Formula; Space group; Method; Direction-averaged linear expansion coefficient α_L(300 K) computed with the r2SCAN functional [×10⁻⁶ K⁻¹]
MgSnAsP; I2_12_12_1; ML-r²SCAN, quasi-harmonic to first order; 4.8